These calculated values have been blurred a little, so none is exact

formula & symmetry & system & theory & remark & result \\
\hline
alpha-quartz SiO$_{2}$ & P3$_{2}$21, trigonal & $\mathrm{C_{Si}}$–$\mathrm{F_{O}}$ complex & approximate HSE06 & - & binding energy (positive if they attract) (C_Si(0) + F_O(+1) → C_Si–F_O(+1)) 2.44 eV \\
monoclinic ZrO$_{2}$ & P2$_{1}$/c, monoclinic & $\mathrm{F_{O}}$–$\mathrm{Va_{O}}$ complex & approximate HSE06 & - & binding energy (positive if they attract) (F_O(0) + v_O(-1) → F_O–v_O(-1)) 0.23 eV \\
AlN & - & $\mathrm{Be_{Al}}$–$\mathrm{Ca_{Al}}$ complex & approximate HSE06 & - & transition level above valence band (-1/-2) 1.93 eV \\
polar orthorhombic HfO$_{2}$ & Pca2$_{1}$, orthorhombic & $\mathrm{La_{Hf}}$–$\mathrm{Y_{Hf}}$ complex & approximate HSE06 & the host may rearrange around La_Hf–Y_Hf(+1); the host may rearrange around La_Hf(+1) & binding energy (positive if they attract) (La_Hf(+1) + Y_Hf(0) → La_Hf–Y_Hf(+1)) 0.64 eV \\
SiC & F$\bar{4}$3m, cubic & diffusion of silicon-site nitrogen via silicon vacancies, 3C, q=+1, unpaired electrons: 2 & approximate HSE06 & In r2SCAN a form with the empty site further from the guest, or the host further rearranged, lies up to 0.4 eV below the lowest compact form; In r2SCAN the search met a form with two or more host atoms on other elements' sites, 6.0 eV under the path's top; The r2SCAN search in 128 sites also met a path whose top is at only about 4.5 eV & migration barrier (in all three dimensions) 5.42 eV \\
α-Al2O3 & R-3c & C on O's site next to Hf on Al's site & approximate HSE06 & - & binding energy (positive if they attract) (C_O(+2) + Hf_Al(+1) → C_O–Hf_Al(+3)) -0.4 eV \\
hexagonal La2O3 & P-3m1 & O vacancy & approximate HSE06 & - & transition level above valence band (+2/+1) 3.65 eV \\
InP & - & $\mathrm{N_{P}}$–$\mathrm{O_{P}}$ complex & approximate HSE06 & - & transition level above valence band (+1/0) 0.8 eV \\